Estimates, from a fitted model

# ML-estimated T_m [K]; ML-estimated Debye temperature [kelvins]; ML-estimated room-temperature thermal conductivity [W/(cm K)]; ML-estimated Young's modulus [GPa]
SeS₃ (P4̄2₁c) = 376, 167, 0.020, 17.4
HfNCl0.63Br0.07 = 1942, 287, 0.053, 115
Rb₂SeI₆ = 686, 109, 0.0046, 15.0
YV = 1515, 251, 0.15, 69
ZrCd12 = 814, 196, 0.32, 71
Ge₂H₂O₃ = 503, 281, 0.022, 31.9
K₃BO₃ = 1068, 304, 0.015, 35.5
Tl₃SbSe₃ = 624, 107, 0.0032, 17.3
Zr₀.₈₆Cd₀.₁₄O₂ = 2222, 516, 0.028, 206
TiSiPd = 1928, 477, 0.073, 237
HoSBr (Pmmn) = 1543, 185, 0.026, 41.0
chlorine pentafluoride = 163, 184, 0.011, 13.1
NbFe3 = 1697, 405, 0.22, 215
CeO₃ (Pm3̄m) = 1844, 391, 0.064, 157
Eu₃Hf₄ (Fdd2) = 1391, 165, 0.046, 58
NbAgSe2 = 1422, 201, 0.028, 80